Machine-learned estimates follow: all values approximate what the named method would give, and none is a calculation or measurement. Some random noise has been added.

In the case of the Ni (001)-on-SiC (110) (zinc blende structure) interface carrying a sheet density of 4.7e14 carbon atoms per cm² (remark: this method failed its lab check), the relaxed interfacial work of separation from ML-predicted r²SCAN+rVV10 is 3.0 J m-2.
The ML-predicted HSE06 functional places the interstitial detachment energy (cost of moving the added interstitial far from the cluster, all species neutral) for the dopant-decorated vacancy AsV in Si-I after capturing an extra nitrogen atom between lattice sites at about 4.1 eV.
Q: What is the ML-predicted HSE06 E_bind (neutral defects, positive = bound) for the Pd_Ge-Si_Ge associate in Ge? A: 0.3 eV.
Method: ML-predicted HSE06; property: complex binding energy (neutral defects, positive means attraction); structure: interstitial Au next to interstitial W in diamond cubic Si (Fd-3m); value: about 0.6 eV.
The relaxed work of separation (impurity left on the energetically preferred surface) that ML-predicted r²SCAN+rVV10 assigns to B-terminated ZrB2 (0001) (aluminium diboride type) covered first with an amount of boron equivalent to 0.58 ML and then with Sn (100) (remark: this method has passed no lab check, and failed one on pairs that react) is about 1.4 J m-2.
For the relaxed separation work of Bi (0001) on MgB-terminated MgB2 (10-14) (aluminium diboride type) with an amount of magnesium equivalent to 1.00 ML between them (remark: not checked against measurements), ML-predicted r2SCAN yields about 1.0 J m-2.
Using ML-predicted HSE06, we find that the binding energy (positive if they attract) (between neutral defects) for the chlorine interstitial adjacent to the manganese interstitial in silicon is 0.78 eV.
For the total vacancy-dopant binding energy for the vacancy-dopant cluster Sn3GaV in diamond cubic Si (Fd-3m) (remark: all defects neutral), the ML-predicted HSE06 value is 4.0 eV.
What does ML-predicted HSE06 give for the binding energy (positive if they attract) (between neutral defects) of the P_Si–F_Ge pair in zinc-blende SiGe (F-43m, No. 216, an ordered alloy)? about 1.28 eV.
Going by ML-predicted HSE06, the E_bind for neutral defects (energy released on pairing) for a defect pair of interstitial Al and a Sc-on-Ge substitution in zinc-blende SiGe (atomically ordered alloy) should be about 3.84 eV.
If you need the pair binding energy (neutral pair from neutral constituents, positive means attraction) for the hydrogen-strontium pair (H_Ge–Sr_Ge) in zinc blende Si0.5Ge0.5 (No. 216, ordered alloy), ML-predicted HSE06 gives 2.35 eV.
Next is the Pd (111)/ZrO2 (210) (polar orthorhombic hafnia structure) boundary decorated with fluorine impurities at 3.4e14 cm⁻² (remark: not checked against measurements), where ML-predicted r2SCAN puts the relaxed work of separation at 0.87 J m-2.
For a system consisting of palladium on a lattice site next to interstitial palladium in diamond-cubic germanium, the ML-predicted HSE06 binding energy (positive if they attract) (between neutral defects) is 1.4 eV.
The entry for one aluminum atom in place of a host Si atom at the junction of Al0.6Nd0.4O1.5 and Si (001) (remark: an idealized interface; a learned potential made the glass) records the ML-predicted r2SCAN energy of segregation (dopant at the optimal interface site minus dopant in the semiconductor) as -1.62 eV.
Question: For B on Si's site next to Ni on Si's site in diamond cubic Si (Fd-3m), what is the binding energy (positive if they attract) (between neutral defects) in ML-predicted HSE06? Answer: about -0.15 eV.
Applied to a single iron interstitial bound to the Ga4V complex in Si, ML-predicted HSE06 gives the interstitial detachment energy (cost of moving the added interstitial far from the cluster, all species neutral) as 1.84 eV.
